ML estimates (not calculations).

| Compound | Space group | System | Functional | Remark | Result |
|---|---|---|---|---|---|
| intermetallic TaZnAl4 | Pmmm | neutral Al vacancy (V_Al), under aluminum-rich conditions | ML-r2SCAN meta-GGA | - | defect formation energy 0.78 eV |
| interface of PbHfxGe1−xO3 (x = 0.25) with BaHfxSn1−xO3 (x = 0.5) grown on LaAl0.25Sc0.75O3(001) | - | - | an ML model of a dielectric-dependent hybrid with spin–orbit coupling | this method failed a lab check | hole barrier from the first layer into the second 1.20 eV |
| indium tin bismuth telluride In4SnBi3Te8 | P1 | - | ML-HSE06 hybrid DFT | - | predicted band gap 0.00 eV |
| ZnPF6·3H2O | P63mc | - | ML-r2SCAN+rVV10 | - | shear modulus 12.7 GPa |